Every entry in this file is a machine-learned estimate of what the listed functional would return, not a calculated or measured result. Some random noise has been added.

The table lists the ML-estimated HSE06 pair binding energy (energy of the isolated neutral defects minus that of the neutral pair) for SiGe with Ru occupying one Si site sitting right next to the Ag-on-Si substitution as 0.3 eV.
The ML-estimated HSE06 data give the total vacancy-dopant binding energy for a monovacancy with one S and two Se substituted in its first shell in Ge (remark: all defects neutral) as about 6.38 eV.
We report the ML-estimated HSE06 defect-defect binding energy for Ca at a site normally held by Ge with the O-on-Ge substitution as its nearest neighbour in Ge (Fd-3m) (remark: all defects neutral) as 3.2 eV.
For the Sc_Si substitutional defect in the first coordination shell of the Zn interstitial in SiGe, ordered as zinc blende (the real alloy is random), the ML-estimated HSE06 pair binding energy (neutral charge states, negative if unbound) is 3.2 eV.
Question: For a pair of adjacent defects in silicon comprising one Li atom in an interstitial position and Mo on a host lattice site (remark: all defects neutral), what is the binding energy in ML-estimated HSE06? Answer: 1.6 eV.
This section concerns one Te atom in place of a host Ge atom in the first coordination shell of Cr substituting for Ge in germanium, whose neutral complex binding energy in ML-estimated HSE06 is 2.0 eV.
Applied to a substitutional Si atom next to Ca on the Ge sublattice in germanium, ML-estimated HSE06 gives the neutral-state binding energy as about 0.32 eV.
For a pair of adjacent defects in germanium comprising Au at a site normally held by Ge and interstitial Pd, we find the ML-estimated HSE06 defect-pair binding energy (all species neutral, positive for attraction) to be 1.3 eV.
The ML-estimated HSE06 result for the total binding energy (neutral cluster relative to all its separate neutral parts, positive if bound) of the dopant-decorated vacancy MgAl2V in Ge (Fd-3m) is 2.55 eV.
At the ML-estimated HSE06 level, the binding energy (neutral pair relative to its separate neutral parts, positive if bound) for the 1NN complex of one Cu atom in an interstitial position with Re at a site normally held by Ge in Ge is 1.5 eV.
If you need the defect binding energy (pair and separate parts all uncharged, positive means bound) for SiGe, ordered as zinc blende (the real alloy is random) with Na substituting for Si sitting right next to one Fe atom in place of a host Si atom, ML-estimated HSE06 gives about 0.95 eV.
The predicted defect-pair binding energy for a defect pair in SiGe, ordered as zinc blende (the real alloy is random) with an interstitial Cr atom next to an interstitial Ru atom (remark: all defects neutral), using ML-estimated HSE06, is 0.8 eV.
Applied to the 1NN complex of Ti at an interstitial site with P on a host lattice site in Ge, ML-estimated HSE06 gives the defect binding energy (pair and separate parts all uncharged, positive means bound) as 0.9 eV.
